Estimates from a network trained on simulations for real and hypothetical materials

* CuYTe (Pnma): ML-r2SCAN+rVV10 reflectance at 633 nm 40.9 %
* film of cubic silver(110) on trigonal lanthanum oxyselenide (0001): ML-r2SCAN+rVV10 shortest nearest-neighbor distance across the interface 2.36 angstrom
* TaRh (Cmmm): ML-r2SCAN resistivity–mean free path product along the best axis 7.4 ×10⁻¹⁶ Ω m²
* Ru3AuN (R-3m): ML-r2SCAN r.m.s. Fermi speed 3.75 ×10⁵ m/s
* La5AgS8 (I-4): ML-r2SCAN shifted to the HSE06 gap ordinary index no at 589 nm (E ⊥ c) 2.84
* BaTeS3 (Pna21), temp. 300 K: ML-r2SCAN+rVV10 phonon thermal conductivity for a grain size of 100 nm 0.52 W/(m·K)
* YRhO3 (Pnma): ML-HSE06 refractive index anisotropy (Δn) 0.107
* ZrOsSi (Pnma): ML-r2SCAN smallest principal plasma frequency 1.31 eV
* Ti2Ge4Ir4Ru5 (Fm-3m): ML-r2SCAN reflectance at 650 nm 54.8 %
* Ca5AgAu4 (P4/mmm): ML-r2SCAN E_coh with spin-orbit coupling 3.48 eV/atom
* OMgCuGe2 (I-4m2): ML-r2SCAN daylight transmittance of a 10 nm film 28.7 %
* Lu7AlO12 (C2/c): ML-r2SCAN longitudinal wave velocity 5.40 km s⁻¹